Estimated by a model fitted to DFT

bulk 2H-WS2, Mg at a W site next to Nb in place of one W atom
functional: ML-predicted HSE06
remark: shallow levels aren't counted
ε(-1/-2) above the valence band maximum: 0.86 eV

monoclinic ZrO2, Be on Zr's site next to Nb on Zr's site
functional: ML-HSE06
pair binding energy for a Fermi level at the host's own trapped hole's level: -0.01 eV

La2O3 (space group P-3m1), Br migration by the interstitial mechanism, hexagonal, charge -1
functional: estimated r2SCAN
long-range migration barrier: 1 eV

bulk hexagonal BN, Ba at a B site paired with a N atom at an interstitial site
functional: ML-estimated HSE06
remark: shallow levels aren't counted
position of the -2/-4 level above the VBM: 5.17 eV

litharge-type SnO, La_Sn substitution beside a Ga_Sn substitution
functional: surrogate HSE06
remark: shallow levels aren't counted
0/-2 level relative to the VBM: 0.6 eV

cubic BAs (space group F-43m), Si on B's site next to interstitial Li
functional: ML-predicted HSE06
E_B (neutral): 0.08 eV

zinc-blende GaP, Mg on Ga's site next to Mo on Ga's site
functional: ML-estimated HSE06
neutral binding energy: 1.58 eV

4H-SiC (space group P63mc), nearest-neighbor pair of a P_Si substitution and substitutional N on the Si sublattice
functional: ML-HSE06
binding energy with the Fermi level at mid-gap: -0.09 eV

rutile TiO2 (space group P42/mnm), nearest-neighbor pair of substitutional zinc on the titanium sublattice and substitutional zinc on the titanium sublattice
functional: surrogate HSE06
remark: shallow levels aren't counted
+1/0 thermodynamic level (from VBM): 0.2 eV

MgO (space group Fm-3m), Ti_Mg with a neighbouring V_Mg in the -2 charge state, rock-salt
functional: ML-estimated r2SCAN
rate-limiting migration barrier: 2.54 eV

rutile SnO2 (space group P42/mnm), one Mg atom in place of a host Sn atom paired with the B-on-Sn substitution at nearest-neighbour distance
functional: surrogate HSE06
neutral complex dissociation energy: 1.43 eV

monoclinic HfO2, nearest-neighbor pair of titanium in place of one hafnium atom and a Ta_Hf substitution
functional: surrogate HSE06
energy released by the reaction Ta_Hf(0) + Ti_Hf(-1) → Ta_Hf–Ti_Hf(-1): 0.12 eV

Ge, interstitial Sn carrying total charge +1, diamond-cubic
functional: surrogate r2SCAN
activation energy for migration: 1.04 eV

sinoite (Si2N2O), nearest-neighbor pair of a N vacancy and a Zr atom occupying a Si site
functional: ML-HSE06
defect-pair binding energy for Zr_Si(0) + v_N(-1) → Zr_Si–v_N(-1): 1.63 eV

silicon, Se on Si moving with a neighbouring V_Si carrying total charge -2
functional: surrogate r2SCAN
rate-limiting migration barrier: 1.48 eV

argutite (GeO2), nearest-neighbor pair of Zn replacing a Ge atom and an I atom occupying an O site
functional: surrogate HSE06
remark: shallow levels aren't counted
(+4/+3) level measured from the valence band maximum: 0.28 eV